Within ML-r²SCAN with HSE06 band edges, aluminum replacing scandium in Sc$_{2}$O$_{3}$ in Ia$\bar{3}$, No. 206 (remark: further charges may be stable) is found to have a (0/+) CTL above the VBM of 0.65 eV.

Chlorine replacing oxygen in Ba$_{3}$ZnNb$_{2}$O$_{9}$ in P$\bar{3}$m1, No. 164 was studied in ML-HSE06 hybrid DFT (remark: further charges may be stable), where its (0/+) CTL above the VBM equals 3.92 eV.

Fluorine replacing selenium in Mg$_{3}$TeSe$_{2}$ in Cc, No. 9 was studied in ML-r²SCAN+rVV10 with HSE06 band edges (remark: further charges may be stable), where its (0/+) CTL above the VBM equals 2.51 eV.

Within ML-r²SCAN+rVV10 with HSE06 band edges, neodymium replacing zinc in ordered ZnSe$_{0.75}$S$_{0.25}$ in Pmn2$_{1}$, No. 31 (remark: further charges may be stable; 4f levels left out) is found to have a (0/+) CTL above the VBM of 2.63 eV.